Surrogate-model predictions

rhombohedral HgIn(011̄2) grown on columbite-type MgNb₂O₆(100)
functional: ML-estimated r²SCAN+rVV10
remark: this method failed a lab check: work of separation
work of separation: 1 J/m2

hexagonal NiAs(101̄1) grown on hexagonal MgB₂(101̄1)
functional: ML-estimated r²SCAN+rVV10
work of separation: 2.4 J/m2

cubic TaN(100) grown on cubic LaRh₂(110)
functional: ML-estimated r²SCAN+rVV10
work of separation: 2.8 J/m2

cubic Cu₃Au(110) grown on cubic ZnTe(110)
functional: ML-estimated r²SCAN+rVV10
remark: this method failed a lab check: work of separation
work of separation: 1.2 J/m2

cubic HfRu(110) grown on cubic Na₂Se(111)
functional: ML-estimated r²SCAN+rVV10
remark: this method failed a lab check: work of separation
work of separation: 0.7 J/m2

monoclinic NbTe₂(101̄) grown on rhombohedral Bi₂Se₃(0001)
functional: ML-estimated r²SCAN+rVV10
remark: this method failed a lab check: work of separation
work of separation: 0.2 J/m2

tetragonal YB₄(001) grown on bct In(001)
functional: ML-estimated r²SCAN+rVV10
work of separation: 2 J/m2

Ir(001) on Ti-ended Ti2AlN(0001) (211 MAX structure)
functional: ML-estimated r²SCAN+rVV10
remark: this method has passed no lab check, and failed one on pairs that react
work of separation: 7.3 J/m2

hexagonal LaGa₂(0001) grown on cubic SrSe(100)
functional: ML-estimated r²SCAN+rVV10
remark: this method failed a lab check: work of separation
work of separation: 0.8 J/m2

trigonal Ni₂In₃(101̄0) grown on body-centered cubic V(110)
functional: ML-estimated r²SCAN+rVV10
work of separation: 3.6 J/m2

inverse perovskite Ti₃AlN(110) grown on hexagonal MoS₂(0001)
functional: ML-estimated r²SCAN+rVV10
remark: this method failed a lab check: work of separation
work of separation: 2.2 J/m2

rhombohedral perovskite LaCuO₃(101̄4) grown on cubic LuRh₂(110)
functional: ML-estimated r²SCAN+rVV10
work of separation: 4.8 J/m2

cubic Ta₃Al₂C(110) grown on tetragonal AlInP₂(100) [zincblende (110)]
functional: ML-estimated r²SCAN+rVV10
remark: this method failed a lab check: work of separation
work of separation: 2.3 J/m2

GdFeO3-type SrRuO₃(010) grown on tetragonal SnO₂(100)
functional: ML-estimated r²SCAN+rVV10
remark: this method failed a lab check: work of separation
work of separation: 1.1 J/m2

cubic FeCo(110) grown on cubic Si(110)
functional: ML-estimated r²SCAN+rVV10
remark: this method failed a lab check: work of separation
work of separation: 3.7 J/m2

tetragonal NbAs(001) grown on SiC(110) [F4̄3m]
functional: ML-estimated r²SCAN+rVV10
remark: this method failed a lab check: work of separation
work of separation: 4.4 J/m2